Q: What does ML-r2SCAN with hybrid band edges give for GaSb covered by Zn₀.₉Hf₀.₁O₁.₁ (remark: a learned potential made the glass; this method failed a lab check)?
A: The electron barrier is 0.04 eV.